Calculated results with some random noise added

- polar orthorhombic HfO2 (Pca2_1), C_O-Y_Hf associate: approximate HSE06 (remark: the host may rearrange around C_O–Y_Hf(+5); C_O–Y_Hf(+5) may not be converged; the host may rearrange around C_O(+6); C_O(+6) may not be converged) E_bind ((C_O–Y_Hf)^{5+} formed from C_O^{6+} + Y_Hf^{-}, energy released on pairing) 0.43 eV